Rough figures, taken from calculations and perturbed at random

orthorhombic HfO$_{2}$ [Pca2$_{1}$, orthorhombic], complex of a Ta-for-Hf substitution and a Sr-for-Hf substitution | approximate HSE06 (remark: some electrons of Sr_Hf–Ta_Hf(-4) may be the host's own) | trap depth E$_{c}$ − E$_{t}$ (2-/4-): 0.48 eV